Rough figures, taken from calculations and perturbed at random.

Within the approximate PBE0 approximation, the transition level above valence band (+3/+1) for N on O's site next to W on Hf's site in HfZrO4 (Pc, an ordered alloy) (remark: a level of N_O–W_Hf may be missing) takes the value about 1.9 eV.
For Ga on Hf's site next to Ga on Hf's site in HfZrO4 (Pc, an ordered alloy) (remark: the host may rearrange around Ga_Hf–Ga_Hf(0)), approximate PBE0 gives the transition level above valence band (0/-2) as 2.64 eV.
Next is Be vacancy in wurtzite BeO (P63mc), where approximate DFT (r2SCAN) puts the transition level above valence band (+1/0) at 0.85 eV.
Within approximate hybrid DFT (HSE06), the transition level above valence band (-1/-3) for the (H$_{i}$ + O$_{i}$) complex in monoclinic ZrO$_2$ comes to about 4.8 eV.
Note that the approximate hybrid DFT (HSE06) transition level above valence band (+1/0) for the (Se$_{Si}$ + F$_{i}$) complex in diamond cubic Si (Fd-3m) is about 1.16 eV.
Next is the (Si$_{Zr}$ + O$_{i}$) complex in m-ZrO$_2$, where approximate hybrid DFT (HSE06) puts the transition level above valence band (+1/0) at about 1.29 eV.
Method: approximate hybrid DFT (HSE06); property: transition level above valence band (-4/-5); structure: the (Ti$_{Hf}$ + Vac$_{Hf}$) complex in zircon-type HfSiO$_4$ (remark: Ti_Hf–v_Hf(-4) may not be converged; Ti_Hf–v_Hf(-5) may not be converged); value: 6.20 eV.
Next is C on O's site next to Fe on Ga's site in beta-Ga2O3 (C2/m), where approximate PBE0 puts the transition level above valence band (+1/0) at 3.5 eV.
We consider the (Mg$_{Zr}$ + Si$_{Zr}$) complex in monoclinic ZrO$_2$ (P2$_1$/c) (remark: the host may rearrange around Mg_Zr–Si_Zr(0)), for which the approximate PBE0 transition level above valence band (0/-2) is about 2.0 eV.
Question: For the (Ge$_{Ga}$ + Ti$_{Ga}$) complex in β-Ga$_2$O$_3$, what is the transition level above valence band (+2/+1) in approximate PBE0? Answer: 3.9 eV.
At the approximate PBE0 level, the transition level above valence band (-3/-4) for Mg on Al's site next to a vacancy of Al in theta-Al2O3 (C2/m) (remark: Mg_Al–v_Al(-3) may not be converged; Mg_Al–v_Al(-4) may not be converged; Mg_Al–v_Al can rearrange into a lower defect) is 3.00 eV.
Here the transition level above valence band (+6/+3) for the (C$_{O}$ + Ga$_{i}$) complex in monoclinic Ga$_2$O$_3$ (remark: C_O–Ga_i(+6) may not be converged) is given by approximate PBE0 as 1.96 eV.
We report the approximate DFT (r2SCAN) transition level above valence band (-1/-2) for the (Vac$_{O}$ + H$_{i}$) complex in Si$_2$N$_2$O (Cmc2$_1$) as about 5.60 eV.
